| crystal | functional | remark | interfacial work of separation [J/m²] |
|---|---|---|---|
| CrCd₂S₄ (2L) | ML-r2SCAN+rVV10 | this method failed a lab check | 0.37 |
| bilayer SnI2 | ML-r2SCAN+rVV10 | this method failed a lab check | 0.19 |